Estimated by a model fitted to DFT

With surrogate r2SCAN+rVV10, we obtain for the Ti2N(110)–TiN(001) interface (remark: this method has passed no lab check, and failed one on pairs that react) a work of separation of 2.17 J/m^2.

With surrogate r2SCAN+rVV10, we obtain for the CoGa3(001)/Au(100) interface a work of separation of 2.57 J/m^2.

Calculations on the Nb3Pt(111)/MgO(100) interface with surrogate r2SCAN+rVV10 (remark: this method failed a lab check: work of separation) yield a work of separation of 1.21 J/m^2.

With surrogate r2SCAN+rVV10, we obtain for I41md NbAs(001) on Fm-3m LiCl(100) (remark: this method failed a lab check: work of separation) a work of separation of 1.01 J/m^2.

With surrogate r2SCAN+rVV10, we obtain for the SrPd2(111)/SiS2(100) interface (remark: this method failed a lab check: work of separation) a work of separation of 0.8 J/m^2.

With surrogate r2SCAN+rVV10, we obtain for the TbTe(100)/GeSb2Te4(0001) interface (remark: this method failed a lab check: work of separation) a work of separation of 0.71 J/m^2.

With surrogate r2SCAN+rVV10, we obtain for K(110) on La2O3(0001) (A-type sesquioxide structure) (remark: this method failed a lab check: a work of adhesion's change between two substrates) a work of separation of 0.38 J/m^2.

With surrogate r2SCAN+rVV10, we obtain for P63/mmc Ho(10-11) on I41md NbP(001) a work of separation of 3.65 J/m^2.